crystal; symmetry; case; method; remark; result
HfS2(0001) (P-3m1)/NdOCl(001) (P4/nmm) interface; -; -; ML-r2SCAN+rVV10; this method failed a lab check; work per unit area to separate the interface into two free surfaces 0.28 J/m2
InAs(110) (F-43m) contacted by ZrTe2(0001) (P-3m1); -; -; ML-r2SCAN+rVV10 with HSE06 band edges; this method failed a lab check; electron barrier height 0.03 eV
LiMg2Sn2P6; P-1; (01-1) surface, from the bulk band edges; ML-HSE; -; VBM depth below vacuum 5.08 eV
Bi6HfO8(PO4)2; C2; F on O's site; ML-r2SCAN with HSE06 band edges; further charges may be stable; (1+/0) charge transition level above the VBM 3.87 eV
WZnSr2S6; P21/c; -; ML-r²SCAN; -; Tr(κL)/3 of the isotopically pure material at 300 K (BTE, r2SCAN functional) 1.11 W m-1 K-1
amorphous Zn51S38Sc11 oxide; -; -; ML-r2SCAN+rVV10; a learned potential made the glass; mass density ρm 4.02 g/cc
amorphous Si13.7Hf13.3Zr6.3O66.7; -; -; ML-r2SCAN+rVV10; a learned potential made the glass; Young modulus 99 GPa
Ni22As7S4; Amm2; (001) face; ML-r2SCAN+rVV10; -; specific surface energy 0.30 J/m2
In12Mn; Im-3; In vacancy hopping, path: the easiest; ML-r2SCAN on a learned potential's paths; -; diffusion energy barrier 0.33 eV
Ca2ZnSb2; Cmc21; at 300 K; ML-r²SCAN; -; phonon thermal conductivity of the isotopically pure crystal 1.40 W m-1 K-1
Pt(001) coating on ZrC(001) (rock salt type); -; -; ML-r2SCAN+rVV10; this method failed a lab check; reversible work per unit area to separate the interface into two free surfaces 3.69 J/m2
amorphous Zn27.9Si10Ga5.7O56.4; -; -; ML-r2SCAN+rVV10; a learned potential made the glass; Young modulus 86 GPa
CoCuPb2Ge2O8; P21/c; -; ML-r2SCAN+U; -; K0 64 GPa
C3H2N6O2; P212121; B_C defect, in the growth environment that most promotes this defect; ML-r2SCAN with HSE06 band edges; further charges may be stable; energy of defect formation with the Fermi level at the gap centre 1.86 eV
Pb(001) coating on Ca-ended CaTiO3(010) (orthorhombic perovskite type); -; -; ML-r2SCAN+rVV10 with HSE06 band edges; -; electron barrier height 1.30 eV
InYO3; P63/mmc; Y and In on each other's sites, charge: 0; ML-r²SCAN; -; antisite pair formation energy (nearby sites) 0.83 eV